None of the values below was calculated or measured; each is a machine-learned estimate of what the named method would yield. Some random noise has been added.

With exchange and correlation described by ML-HSE06, the binding energy (energy released when two neutral defects form a neutral pair) for a single Ta atom replacing Cu in the first coordination shell of a single C interstitial in Cu2O is 2.4 eV.
In the case of rhombohedral LaAlO3 with Ge at a site normally held by Al sitting right next to one Ca atom in place of a host La atom, the pair dissociation energy (energy needed to split the neutral pair into isolated neutral defects) from ML-HSE06 is 4.75 eV.
According to ML-HSE06, the pairwise binding energy for the Hf_i defect adjacent to Ga on the W sublattice in bulk 2H-WSe2 (remark: all defects neutral) equals 3.9 eV.
When Y at a site normally held by Si and the Zr_i defect side by side in orthorhombic Si2N2O is treated with ML-HSE06, the neutral-state binding energy is 6.29 eV.
For reference, the ML-HSE06 pair stabilization energy (energy saved by combining two neutral defects into a neutral complex) for a single Nb adatom next to P at a site normally held by Mo in monolayer MoTe2 is 3.37 eV.
System: Au at a site normally held by Ga paired with As occupying one P site at nearest-neighbour distance in zinc-blende GaP; functional: ML-HSE06; binding energy (energy released when two neutral defects form a neutral pair): about 0.3 eV.
The pair binding energy (energy of the isolated neutral defects minus that of the neutral pair) obtained with ML-HSE06 for a vacancy on the S sublattice as a nearest neighbour of the Br_S substitutional defect in monolayer WS2 is about 1.0 eV.
Next is Cl at a site normally held by Se directly beside an extra Nb atom between lattice sites in ZnSe, where ML-HSE06 puts the defect binding energy (pair and separate parts all uncharged, positive means bound) at 0.50 eV.
Based on ML-HSE06, the defect binding energy (pair and separate parts all uncharged, positive means bound) for the H interstitial immediately neighbouring a single Nb atom replacing Cu in cuprite Cu2O is estimated at 1.5 eV.
Using ML-HSE06, we find that the defect-defect binding energy for SiC (F-43m) with Ru at a site normally held by Si sitting right next to As occupying one C site (remark: all defects neutral) is about 2.6 eV.
Here the pair binding energy (neutral charge states, negative if unbound) for SnO (P4/nmm) with interstitial Fe sitting right next to Co on the Sn sublattice is given by ML-HSE06 as 0.2 eV.
The table lists the ML-HSE06 pair binding energy for a defect pair in GaN with Se substituting for N next to a vacancy left by a missing N atom (remark: all defects neutral) as 1.2 eV.
Evaluating the binding energy for the S monovacancy directly beside Be substituting for Zn in ZnS (F-43m) (remark: all defects neutral) with ML-HSE06 gives about 0.84 eV.
This section concerns the Li_W substitutional defect next to Li on the W sublattice in monolayer WSe2, whose binding energy (neutral pair relative to its separate neutral parts, positive if bound) in ML-HSE06 is about 0.7 eV.
For one C atom in an interstitial position in the first coordination shell of Br at a site normally held by O in rutile GeO2, the defect-pair binding energy (all species neutral, positive for attraction) expected from ML-HSE06 is about -0.5 eV.
For the pair binding energy (energy of the isolated neutral defects minus that of the neutral pair) for Zn at an interstitial site and Co on the Zn sublattice in adjacent positions in the ZnO lattice, the ML-HSE06 value is about 1.08 eV.
